| compound | symmetry | system | theory | remark | charge-state transition level (+1/0) under the CBM [eV] |
|---|---|---|---|---|---|
| GeAsSe | C2/m | F on Se's site | ML-DD-RSH-CAM | further charges may be stable | 0.61 |
| GaScN2 | Pmc21 | N on Ga's site | ML-r2SCAN with HSE06 band edges | further charges may be stable | 2.21 |
| O8 Sn3 Ti1 | Immm, orthorhombic | Ga$_{Sn}$ | ML-DFT-HSE06 | further charges may be stable | 3.39 |
| Se1 Si1 Te1 | P2$_1$/c, monoclinic | Se$_{i}$ | ML-DFT-HSE06 | further charges may be stable | 2.28 |
| orthorhombic perovskite ErAlO$_3$ | - | Al$_{i}$ | ML-DFT-HSE06 | further charges may be stable; 4f levels left out | 1.29 |
| ordered ZnSnAs$_{0.5}$P$_{1.5}$ | C2, monoclinic | Sb$_{Sn}$ | ML-DFT-HSE06 | further charges may be stable | 0.20 |
| LaPS | Pnma | Cl on S's site | ML-DFT-HSE06 | further charges may be stable | 0.03 |
| ordered CdTe$_{0.75}$Se$_{0.25}$ | P-43m, cubic | Te$_{i}$ | ML-r2SCAN+rVV10 with HSE06 band edges | further charges may be stable | 1.12 |
| Co1 Fe1 Li4 S4 | I-4, tetragonal | Zr$_{Co}$ | ML-DFT-HSE06 | further charges may be stable | 0.60 |
| Sb2Mo3O12 | Pbcn | O vacancy | ML-r2SCAN with HSE06 band edges | further charges may be stable | 0.93 |
| Al2 S2 Te1 | Cc, monoclinic | Te$_{S}$ | ML-r2SCAN+rVV10 with HSE06 band edges | further charges may be stable | 2.83 |
| Ga2 O6 Sr3 | I4/mmm, tetragonal | Si$_{Ga}$ | ML-DD-RSH-CAM | further charges may be stable | 0.32 |